ML estimates for real and hypothetical materials.

crystal  space group  system  method  remark  result
amorphous Si45La41Ge14 oxide  -  -  ML-r2SCAN+rVV10  a learned potential made the glass  formation energy -3.17 eV/atom
Nb$_{3}$S$_{4}$  P$\bar{1}$  -  ML-r2SCAN+rVV10  -  predicted energy band gap 0.00 eV
Ta  Fm$\bar{3}$m  Ba as a dilute alloying solute  ML-r²SCAN  -  solution energy E$_{sol}$ (elemental solute reference) 5.22 eV
Cu$_{3}$Te$_{2}$Se  P6$_{3}$/mmc  -  ML-HSE  -  predicted energy band gap 0.00 eV
LiGeBO$_{4}$  I$\bar{4}$  Be replacing B  ML-HSE  further charges may be stable  (0/-) level relative to the valence band maximum 1.27 eV
KCd(CO2)3  R3  Cd on K's site  ML-HSE  further charges may be stable  (0/-) level relative to the valence band maximum 3.66 eV
Cd2Si2AsP3  C2  interstitial Na  an ML model of the study of a defect (r2SCAN, against HSE06's band edges)  further charges may be stable  mid-gap defect formation energy in the most favourable chemical-potential limit 1.58 eV
glassy As–P–Te (37 at.% As, 16 at.% P and 47 at.% Te)  -  -  ML-r2SCAN+rVV10  a learned potential made the glass  formation energy 0.15 eV/atom
NiSn$_{2}$WO$_{6}$  R3  -  ML-r²SCAN  -  modulus of rigidity (G) 20.9 GPa
K$_{8}$TiAs$_{4}$  Fd$\bar{3}$m  -  ML-r²SCAN  -  ε$_{∞}$ 5.26
Cs$_{3}$K$_{2}$Ta$_{5}$N$_{10}$  C2/m  -  ML-HSE  -  predicted energy band gap 2.88 eV
Ca$_{7}$Cd$_{2}$Zn$_{4}$Hf$_{4}$O$_{21}$  I$\bar{4}$m2  temperature: 300  ML-r²SCAN  -  directionally averaged lattice thermal conductivity κ$_{l}$ at 300 K for a monoisotopic composition (Peierls–Boltzmann equation, r2SCAN) 3.3 W/m-K
Cr$_{2}$In$_{2}$FeCoO$_{8}$  C2/m  -  ML-r2SCAN+U  -  predicted energy band gap 1.43 eV
Zr5Rh3  P63/mcm  neutral Zr vacancy, Zr-rich  ML-r²SCAN  -  E$_{form}$ 1.93 eV
V3Sn on GaAs(001)  -  -  ML-r2SCAN with HSE06 band edges  this method failed a lab check  electron barrier height 0.69 eV
Pd$_{4}$PtSn$_{10}$  R$\bar{3}$m  -  ML-r²SCAN  -  intraband plasma frequency 5.66 eV